# Predictions of a model fitted to DFT for known or invented materials (not first-principles results)

Q: What does ML-r2SCAN with HSE06 band edges give for HfRh₃/Si(001), with Te segregated at the interface (remark: this method failed a lab check)?
A: The φ_Bn is 0.44 eV.